# Properties predicted by machine learning for possibly hypothetical materials (not first-principles results)

Calculations on a Bi$_3$W/a-Al$_2$O$_3$ gate stack with ML-r2SCAN (remark: a learned potential made the glass; this method failed a lab check) yield an effective work function of 4.33 eV. With ML-r2SCAN, we obtain for monoclinic Al$_2$BiNa$_3$O$_6$ (P2$_1$/c) a shear modulus of 38.3 GPa. With ML-r2SCAN, we obtain for amorphous Ti40Si34Mg26 oxide (remark: a learned potential made the glass) a predicted gap with tail states of 3.07 eV. With ML-r2SCAN+rVV10, we obtain for triclinic F$_5$H$_{10}$N$_{10}$Zn (P$\bar{1}$) a mean electron effective mass of 13.4 electron masses. Calculations on O vacancy migration in trigonal O$_9$Sb$_2$V$_4$ (P$\bar{3}$c1) (ion charge: -2, path: the easiest) with ML-HSE06 on a learned potential's paths yield a migration barrier of 0.97 eV. With ML-r2SCAN, we obtain for amorphous Co49Y30Ti21 oxide (remark: a learned potential made the glass) a static dielectric constant of 18.8. Calculations on AlVMoO7 (Pnma) with ML-r2SCAN yield a hole mass of 4.8 m_e. With ML-r2SCAN, we obtain for orthorhombic AlCuGa$_3$ (Cmcm) a shear modulus of 30.8 GPa. With ML-HSE06, we obtain for Ca at the Be position in tetragonal Be$_2$Cs$_2$Na$_4$O$_5$ (P4$_2$/mnm) (remark: further charges may be stable) a transition level above valence band (+1/0) of 0.74 eV. With ML-r2SCAN+rVV10, we obtain for monolayer SnSe on Y(0001) a unrelaxed work of separation of 3.91 J/m². Calculations on amorphous Ta72Hf23Al5 oxynitride with 46% N with ML-r2SCAN (remark: a learned potential made the glass) yield a static dielectric constant of 24.3. With ML-r2SCAN+rVV10, we obtain for a-BLuScON (31.7 at.% B, 11.2 at.% Lu, 1.8 at.% Sc, 32.1 at.% O and 23.2 at.% N) (remark: a learned potential made the glass) a density of 4.53 g/cm³. With ML-r2SCAN, we obtain for tetragonal AgAu$_2$Te (110) (P4/mmm) a surface energy of 0.33 J/m². Calculations on the 1T-TaS$_2$/1L-HfSe$_2$ contact with ML-r2SCAN+rVV10 yield a unrelaxed work of separation of 0.27 J/m². With ML-r2SCAN, we obtain for orthorhombic Au$_2$NaW$_4$ (Pnma) a predicted band gap of 0.00 eV. Calculations on monoclinic OSSi (P2$_1$/c) with ML-HSE06+D3 yield a formation energy of -1.78 eV per atom.